compound & symmetry & theory & electron band mass [m_e] \\
\hline
trigonal Zr$_{3}$Br$_{2}$Cl$_{4}$ & P3m1, no. 156 & ML-r²SCAN+rVV10 & 0.95 \\
triclinic Ge$_{5}$H$_{12}$MnN$_{2}$O$_{9}$ & P-1, no. 2 & ML-r²SCAN+U+rVV10 & 0.86 \\
monoclinic Cu$_{2}$CdGeTeS$_{3}$ & Cm, no. 8 & ML-r²SCAN & 0.132 \\
tetragonal Ba$_{2}$OSe & P4/nmm, no. 129 & ML-r²SCAN & 0.45 \\
orthorhombic strontium aluminum sulfide (SrAl$_{2}$S$_{4}$) & Ibam, no. 72 & ML-r²SCAN+rVV10 & 0.60 \\
trigonal rubidium magnesium tin chloride (Rb$_{2}$MgSnCl$_{6}$) & P312, no. 149 & ML-r²SCAN+rVV10 & 0.93 \\
cubic francium potassium indium chloride (Fr$_{2}$K$_{3}$In$_{7}$Cl$_{14}$) & Fm-3m, no. 225 & ML-r²SCAN+rVV10 & 0.74 \\
CdAl3SiN5 & P21 & ML-r²SCAN+rVV10 & 0.35 \\
monoclinic CsSbTe$_{2}$S$_{7}$ & C2, no. 5 & ML-r²SCAN+rVV10 & 0.77 \\
trigonal Y$_{7}$Tm$_{7}$Th$_{2}$Al$_{16}$O$_{48}$ & P-31m, no. 162 & ML-r²SCAN & 1.40 \\
Ba4ZrAs4 & P42/nmc & ML-r²SCAN+rVV10 & 0.70 \\
rhombohedral calcium yttrium fluoride (Ca$_{13}$Y$_{6}$F$_{43}$) & R3, no. 146 & ML-r²SCAN & 1.56 \\
hexagonal francium rubidium potassium antimonide (FrRbKSb) & P6$_{3}$cm, no. 185 & ML-r²SCAN+rVV10 & 0.165 \\
C19H14P2 & P-1 & ML-r²SCAN+rVV10 & 4.5 \\
BiCrVO5 & #14 & ML-r²SCAN & 4.0 \\
rhombohedral rubidium tungsten fluoride (RbWF$_{6}$) & R-3, no. 148 & ML-r²SCAN+U & 26.5 \\